Surrogate-model predictions

2H-tungsten(IV) selenide, complex of rhenium substituting for tungsten and rhenium substituting for tungsten | ML-HSE06 | pairing energy for Re_{W} (q = 0) + Re_{W} (q = 0) -> (Re_{W}–Re_{W}) (q = 0) (isolated defects minus complex): 0.47 eV
wurtzite gallium mononitride in P6₃mc, #186, complex of zirconium substituting for gallium and a hydrogen interstitial | ML-estimated HSE06 | pairing energy for neutral pair from neutral constituents (isolated defects minus complex): 1.94 eV
monoclinic hafnium(IV) oxide in P2₁/c, #14, complex of titanium substituting for hafnium and tungsten substituting for hafnium | ML-HSE06 | pairing energy for Ti_{Hf} (q = 0) + W_{Hf} (q = +2) -> (Ti_{Hf}–W_{Hf}) (q = +2) (isolated defects minus complex): 0.22 eV
bixbyite diindium trioxide in Ia3̄, #206, complex of sulfur substituting for oxygen and tin substituting for indium | ML-HSE06 | pairing energy for neutral pair from neutral constituents (isolated defects minus complex): -0.02 eV